{"compound": "Cs3CeU2O9", "space_group": "P3m1, No. 156", "method": "ML-r2SCAN+U", "volume [Å³/atom]": 17.7}